Estimated by a model fitted to DFT

Calculations on orthorhombic ZrGe$_2$(010) covered by monoclinic CuAl(001) with ML-estimated r2SCAN+rVV10 yield a work of separation of 2.75 J/m².
With ML-estimated r2SCAN+rVV10, we obtain for Zn(0001)/Y-ended YB$_2$(11$\bar{2}$1) (aluminium diboride structure) (remark: this method has passed no lab check, and failed one on pairs that react) a work of separation of 1.78 J/m².